Machine-learning estimates (not first-principles results).

ML-r²SCAN+rVV10 run on In2SbTe2 (space group P-3m1) finished: Young's modulus = 31.3 GPa
ML-r2SCAN run on La2Pd4CuSn (space group R-3m) finished: interband ε2 (1 eV) = 29.5